Machine-learning estimates, not calculations

[ML-r2SCAN+rVV10] hexagonal NbN(101̄0) on top of tetragonal KrF₂(112) (remark: this method failed a lab check: work of separation): interfacial work of separation = 2.66 J/m2
[ML-r2SCAN+rVV10] Fe(110) on B-ended HfB2(0001) (aluminium diboride structure) (remark: this method has passed no lab check, and failed one on pairs that react): interfacial work of separation = 5.1 J/m2
[ML-r2SCAN+rVV10] body-centered cubic Nb(110) on top of anosovite-type Ta₃N₅(001) (remark: this method failed a lab check: work of separation): interfacial work of separation = 3.67 J/m2
[ML-r2SCAN+rVV10] cubic LuS(100) on top of body-centered cubic V(100): interfacial work of separation = 2.13 J/m2
[ML-r2SCAN+rVV10] cubic MgAg(100) on top of cubic NaF(100) (remark: this method failed a lab check: work of separation): interfacial work of separation = 0.87 J/m2
[ML-r2SCAN+rVV10] orthorhombic FeAl₆(001) on top of CsCl-type VTc(111): interfacial work of separation = 4.69 J/m2
[ML-r2SCAN+rVV10] trigonal MgBr₂(0001) on top of cubic MgSe(100): interfacial work of separation = 0.19 J/m2
[ML-r2SCAN+rVV10] cubic LuPd(110) on top of hexagonal Ti(0001): interfacial work of separation = 3.18 J/m2
[ML-r2SCAN+rVV10] cubic PbS(110) on top of tetragonal Ca₂ZnN₂(001): interfacial work of separation = 0.75 J/m2
[ML-r2SCAN+rVV10] P-6m2 WC(11-20) on P-6m2 ZrTe(11-20): interfacial work of separation = 2.6 J/m2
[ML-r2SCAN+rVV10] orthorhombic Ru₅Si₃(110) on top of tetragonal LaOF(100) (remark: this method failed a lab check: work of separation): interfacial work of separation = 1.51 J/m2
[ML-r2SCAN+rVV10] tetragonal TiAlN₂(001) [rock salt (100)] on top of orthorhombic FeAl₃Si₂(001): interfacial work of separation = 2.58 J/m2
[ML-r2SCAN+rVV10] I4/mcm CoSn2(110) on Fm-3m Yb(110): interfacial work of separation = 2.47 J/m2
[ML-r2SCAN+rVV10] β-Mn-type Mo₃Al₂C(110) on top of cubic Ca₃SnO(110) (remark: this method failed a lab check: work of separation): interfacial work of separation = 1.83 J/m2
[ML-r2SCAN+rVV10] tetragonal CoGa₃(001) on top of B1 LiF(100) (remark: this method failed a lab check: work of separation): interfacial work of separation = 0.39 J/m2
[ML-r2SCAN+rVV10] orthorhombic ScGe(010) on top of tetragonal PbTiO₃(210) (remark: this method failed a lab check: work of separation): interfacial work of separation = 2.11 J/m2
[ML-r2SCAN+rVV10] trigonal SnS₂(0001) on top of tetragonal PbTiO₃(210): interfacial work of separation = 0.34 J/m2
[ML-r2SCAN+rVV10] I41md NbAs(001) on P63/mmc Os(10-10): interfacial work of separation = 5.47 J/m2
[ML-r2SCAN+rVV10] Ag(001) on BN(110) (zinc blende type) (remark: this method failed its lab check): interfacial work of separation = 0.97 J/m2
[ML-r2SCAN+rVV10] hexagonal Pt₂Ge(101̄0) on top of body-centered cubic K(110): interfacial work of separation = 1.39 J/m2
[ML-r2SCAN+rVV10] orthorhombic Cu₃Ge(001) on top of cubic SiGe(110) (remark: this method failed a lab check: work of separation): interfacial work of separation = 1.97 J/m2
[ML-r2SCAN+rVV10] tetragonal CoGa₃(111) on top of tetragonal WSi₂(101): interfacial work of separation = 2.57 J/m2
[ML-r2SCAN+rVV10] tetragonal BaNb₄O₆(001) on top of hexagonal Cd(101̄1): interfacial work of separation = 0.92 J/m2
[ML-r2SCAN+rVV10] cubic CsH(100) on top of β-Li₃Sb(110): interfacial work of separation = 0.52 J/m2